K2 O12 Pb1 W3 [R-3m] / ML-r2SCAN / hole mass (in the ab plane): 4 m_e
O15 Sn2 Sr1 Ti4 Zr1 [P-1] / ML-r2SCAN / vibrational free energy (1000 K): -204 meV/atom
Rb2KAl3F12 [R-3m] / ML-HSE06 / electronic polarisability: 14 Å³ per formula unit
C12H9Cl2CuN3S [Cc] / ML-r2SCAN+rVV10 / hole density of states mass: 9 m_e
Bi1 Pd3 Se1 [C2/m] / ML-r2SCAN / absorption of a small sphere in water (700 to 1350 nm): 5.2 μm²/μm³
Mg4 N4 Ta1 [P6_3/mcm] / ML-r2SCAN / states at Fermi level with spin-orbit coupling: 0.10 per eV per atom
Co1 O3 Sn1 [Pnma], at T = 300 K / ML-r2SCAN+U / lattice thermal conductivity (c): 6 W/(m K)
Al1 Pd1 Sc2 [Pmm2] / ML-r2SCAN / interband ε2 (0.75 eV): 41
CaCoGeO4 [Pnma] / ML-r2SCAN+U+rVV10 shifted to the HSE06 gap / refractive index at 589 nm: 1.9
Cu2 Na1 S4 Sb1 [I-42m], at T = 300 K / ML-r2SCAN / lattice thermal conductivity in 100 nm grains: 1.2 W/(m K)
Ge1 O4 Pt1 [C2/m] / ML-r2SCAN + SOC / conduction spin splitting: 0 meV
Cu1 P1 Se3 Te1 [Amm2] / ML-r2SCAN / formation energy with spin-orbit coupling: -0.1 eV/atom